- nickel molybdenum oxide NiMoO4 (P2/c), (0 0 1) surface plane, from the bulk band edges: ML-r2SCAN E_vac − E_VBM 7.6 eV
- cesium manganese iodide Cs3MnI5 (I4/mcm), (1 1 1) surface plane, from the bulk band edges: ML-HSE06 E_vac − E_VBM 6.0 eV
- GaCaO2Br (C2/m), (1 1 0) surface plane, from the bulk band edges: ML-HSE06 E_vac − E_VBM 7.7 eV
- zinc beryllium sulfide ZnBeS2 (R3m), (11-20) surface plane, from the bulk band edges: ML-r²SCAN+rVV10 E_vac − E_VBM 6.2 eV
- rubidium indium telluride Rb2InTe5 (I4/mcm), (1 1 0) surface plane, from the bulk band edges: ML-HSE06 E_vac − E_VBM 3.4 eV
- Ag3AsS4 (Pmn2_1), (1 1 0) surface plane, from the bulk band edges: ML-r2SCAN E_vac − E_VBM 5.7 eV
- C13H14Cl2P2Pb (P2_1/m), (0 0 1) surface plane, from the bulk band edges: ML-HSE06 E_vac − E_VBM 6.2 eV
- Ba4Au2AsP (P2/m), (10-1) surface, from the bulk band edges: ML-r2SCAN E_vac − E_VBM 3.2 eV
- ZrP2O7 (Pa-3), (100) surface, from the bulk band edges: ML-r2SCAN E_vac − E_VBM 9.9 eV
- Na3Sb3O14As2 (P2_1/c), (0 1 1) surface plane, from the bulk band edges: ML-r2SCAN E_vac − E_VBM 7.4 eV
- Al4GeO8 (C2/m), (20-1) surface, from the bulk band edges: ML-r2SCAN E_vac − E_VBM 9.5 eV
- CuAsO3F (P-1), (0 1 1) surface plane, from the bulk band edges: ML-r2SCAN E_vac − E_VBM 7.8 eV
- BaZrSi2O7 (C2), (20-1) surface, from the bulk band edges: ML-HSE06 E_vac − E_VBM 8.5 eV
- potassium dysprosium niobium oxide K3DyNb2O8 (P-3m1), (01-12) surface plane, from the bulk band edges: ML-r2SCAN (remark: 4f levels left out) E_vac − E_VBM 6.3 eV
- zirconium ruthenium beryllium silicide ZrRuBeSi (P2_1), (1 0 2) surface plane, from the bulk band edges: ML-HSE06 E_vac − E_VBM 4.4 eV
- cesium zirconium antimonide Cs2ZrSb2 (Ibam), (1 3 0) surface plane, from the bulk band edges: ML-HSE06 E_vac − E_VBM 2.5 eV